Machine-learning estimates, not calculations

Within ML-hybrid DFT (HSE06), Ge on Si's site next to interstitial Mn in 3C-SiC (space group F-43m) (remark: shallow levels aren't counted) is found to have an E(+2/+1) - E_VBM of 1.04 eV.
A complex of Si on the O site and an interstitial Li atom in θ-aluminum oxide (space group C2/m) was studied in ML-estimated hybrid DFT (HSE06) (remark: shallow levels aren't counted), where its E_CBM - E(0/−1) equals 2.23 eV.
W_i migration in diamond-cubic silicon (q=+2) was studied in estimated DFT (r2SCAN), where its migration barrier equals 1.44 eV.
A complex of Zr on the B site and an interstitial O atom in hexagonal boron nitride was studied in surrogate hybrid DFT (HSE06) (remark: shallow levels aren't counted), where its E(+1/−1) - E_VBM equals 2.03 eV.
A complex of Ag on the Ga site and Zr on the Ga site in hexagonal gallium nitride was studied in ML-hybrid DFT (HSE06) (remark: shallow levels aren't counted), where its E(+1/0) - E_VBM equals 0.46 eV.
A complex of Ta on the Hf site and W on the Hf site in monoclinic hafnia (space group P2_1/c) was studied in estimated hybrid DFT (HSE06) (remark: shallow levels aren't counted), where its E(0/−1) - E_VBM equals 4.85 eV.
Within ML-predicted hybrid DFT (HSE06), a complex of Se on the O site and an interstitial Na atom in HfZrO4 (HZO) (space group Pc) (ordered arrangement of the alloy atoms) (remark: shallow levels aren't counted) is found to have an E(+7/+5) - E_VBM of 0.61 eV.
Within ML-predicted hybrid DFT (HSE06), Fe on Zr's site next to Sr on Zr's site in monoclinic ZrO2 (space group P21/c) (remark: shallow levels aren't counted) is found to have an E_CBM - E(+1/0) of 4.57 eV.
Diffusion of the Cl_As-Va_As complex in zinc blende gallium arsenide (q=+1) was studied in ML-DFT (r2SCAN), where its migration barrier equals 2.59 eV.
A complex of B on the Ga site and Zn on the Ga site in beta-gallium(III) oxide was studied in surrogate hybrid DFT (HSE06) (remark: shallow levels aren't counted), where its E(+1/0) - E_VBM equals 0.77 eV.